Read every value below as a machine-learned estimate of what the stated method would give, not as a calculation or measurement. Some random noise has been added.

Within the ML-HSE06 approximation, the total binding energy (fully separated minus clustered, neutral charge states throughout) for a vacancy whose nearest neighbours include two Sn and two P in Ge takes the value 3.8 eV.
Estimated film-substrate work of separation (including relaxation, with the impurity remaining on the surface where it is more stable) for the interface between Pt(001) and zircon-type ZrSiO4(100) containing N at 3.2 atoms per nm² (remark: this method failed a lab check: a work of adhesion's change between two substrates) (ML-r2SCAN+rVV10): 0.9 J/m2.
In ML-HSE06, the full dissociation energy (cost of separating the cluster into a vacancy and individual dopants, all neutral) associated with the dopant-decorated vacancy InS3V in germanium is 7.1 eV.
Next is the 1NN complex of the N interstitial with substitutional Sr in Si, where ML-HSE06 puts the neutral-pair binding energy (positive when the pair is more stable than its separate neutral parts) at about 2.5 eV.
What does ML-HSE06 give for the association energy (energy released on pairing, with all species neutral) of Bi substituting for O in the first coordination shell of N at an interstitial site in SnO (P4/nmm)? 0.5 eV.
The film-substrate work of separation (including relaxation, with the impurity remaining on the surface where it is more stable) for the Ag(001)/Ta-ended 211 MAX-type Ta2AlC(0001) stack with 4.1e14 Mn atoms per square centimetre between the layers (remark: this method has passed no lab check, and failed one on pairs that react), according to ML-r2SCAN+rVV10, is about 3.02 J/m².
ML-r2SCAN puts the interfacial work of separation for the AgMg(110)/TiSi-ended Mn5Si3-type Ti5Si3(10-11) interface after the addition of a sheet density of 4.9e14 P atoms per cm² (remark: not checked against measurements) at about 1.4 J/m2.
In the ML-HSE06 description of germanium with interstitial Co sitting right next to Al at an interstitial site, the neutral-pair binding energy is about 1.32 eV.
For the Bi(0001)/YOF(0001) (rhombohedral oxyfluoride structure) stack with 10.7 atoms/nm² of Al between the layers (remark: this method failed a lab check: a work of adhesion's change between two substrates), the work of separation after relaxation at the ML-r2SCAN+rVV10 level of theory is 0.44 J/m2.
For the pair binding energy (neutral charge states, negative if unbound) of Na substituting for Ge adjacent to a substitutional Sn atom in germanium, ML-HSE06 yields 1.15 eV.
For reference, the ML-r2SCAN segregation energy (final minus initial energy as the dopant leaves the semiconductor interior for the best interface site) for one Sb atom in place of a host Si atom where amorphous Zr0.6Tm0.4O1.54N0.17 meets Si(001) (remark: an idealized interface; a learned potential made the glass) is about -0.86 eV.
Our ML-r2SCAN+rVV10 estimate of the work of adhesion (energy per area to part the interface into relaxed surfaces, leaving the impurity where the energy is lower) for Re(0001)/NbN(001) (rock salt structure) with N at a coverage of 0.33 ML between film and substrate (remark: this method has passed no lab check, and failed one on pairs that react) is 2.6 J/m2.
The entry for the interface between Al(111) and C49-type HfSi2(101) containing H impurities at 1.3e15 cm⁻² (remark: this method has passed no lab check, and failed one on pairs that react) records the ML-r2SCAN+rVV10 relaxed separation energy per unit area as about 1.22 J/m2.
Method: ML-r2SCAN; property: interface segregation energy (referenced to the dopant inside the semiconductor, negative if the best interface site attracts it); structure: C occupying one Ge site sitting between the Ti2Ga3 film and the Ge(111) surface (remark: an idealized interface); value: -1.59 eV.
